Estimated by a model fitted to DFT

| compound | method | work of separation [J/m2] |
|---|---|---|
| R-3m KLuS2(10-11) on P-3m1 CaMg2N2(0001) | estimated r2SCAN+rVV10 | 0.38 |
| orthorhombic Cu$_{2}$SnTe$_{3}$(101) deposited on tetragonal PdHg(110) | estimated r2SCAN+rVV10 | 1.17 |